At the ML-r2SCAN level, YCoTc (space group P4/mmm, no. 123) shows a stiffness coefficient c66 of 37.8 GPa.

According to ML-r2SCAN, Mn₄SbB (space group P4/mcc, no. 124) has a stiffness coefficient c66 of 66.1 GPa.

According to ML-r2SCAN, La2Al4RuCu (space group Amm2) has a stiffness coefficient c66 of 74.7 GPa.

At the ML-r2SCAN level, HfAlCoCu₂S₅ (space group P1, no. 1) shows a stiffness coefficient c66 of 29.4 GPa.